monoclinic Ba$_{2}$PdAg$_{2}$ in C2/m was studied in ML-DFT (r2SCAN), where its electrical resistivity at 300 K equals 34.7 micro-ohm cm.

C on the O site (CO) in monoclinic Sr$_{2}$BiScO$_{6}$ in P2$_{1}$/c was studied in ML-hybrid DFT (HSE06) (remark: further charges may be stable), where its acceptor ionization energy (0/−) equals 3.04 eV.

Within ML-r2SCAN with HSE06's shift, amorphous Te-Sb-Se-Ge (35 at.% Sb, 12 at.% Se and 10 at.% Ge, balance Te) (remark: a learned potential made the glass; this method failed a lab check) is found to have an estimated Tauc-plot optical bandgap of 0.67 eV.

Within an ML model of an optimally tuned hybrid with spin-orbit coupling, CaB$_{2}$O$_{4}$-I is found to have an estimated energy band gap of 9.10 eV.

hexagonal B$_{3}$TaO$_{4}$ in P$\bar{6}$2m was studied in ML-DFT (r2SCAN), where its estimated energy band gap equals 0.61 eV.

The (010) surface of Sr2CeO4 in Cmce was studied in ML-DFT (r2SCAN), where its ionization potential equals 4.02 eV.

amorphous Co45Fe29Al21Mo5 was studied in ML-DFT (r2SCAN) (remark: a learned potential made the glass), where its density equals 7.32 g/cm3.

Within ML-HSE06+SOC, the junction between In$_{0.75}$Ga$_{0.25}$As$_{0.4375}$P$_{0.5625}$ and In$_{0.5625}$Al$_{0.375}$Ga$_{0.0625}$As$_{0.625}$P$_{0.375}$ on a (001) InP substrate (remark: this method failed a lab check) is found to have a conduction band discontinuity ΔE$_{c}$ (positive if higher in In$_{0.5625}$Al$_{0.375}$Ga$_{0.0625}$As$_{0.625}$P$_{0.375}$) of 0.36 eV.

Within ML-r2SCAN and r2SCAN+rVV10, orthorhombic Mg$_{5}$SnS$_{6}$ in Pban is found to have a static ε$_{r}$ of 27.9.

cubic IrCsTe in P2$_{1}$3 was studied in ML-DFT (r2SCAN), where its hole mass equals 1.62 m_e.

Within ML-r2SCAN+rVV10, rhombohedral CaGeSi in R$\bar{3}$m is found to have a B$_{0}$ of 62 GPa.

Within ML-DFT (r2SCAN), YZrGe2 in Pbcm is found to have an elastic shear modulus of 65 GPa.